Calculated results with some random noise added

1. In0.5Ga0.5As, with In and Ga in alternate (001) planes (the real alloy is mostly random), Te occupying one As site adjacent to a single H interstitial: approximate HSE06 (remark: the host may rearrange around Te_As–H_i(0)) fixed-charge binding energy for Te_As(+1) + H_i(+1) + 2 e⁻ → Te_As–H_i(0) 0.07 eV